Machine-learning estimates, not calculations

Pm$\bar{3}$m ThRh$_{3}$(100) with a Pnma FeB(110) overlayer; estimated r2SCAN+rVV10; work of separation per unit area 4.7 J m⁻²
I$\bar{4}$ Ni$_{3}$P(101) with a P4/mmm PdHg(101) overlayer; estimated r2SCAN+rVV10; work of separation per unit area 2.6 J m⁻²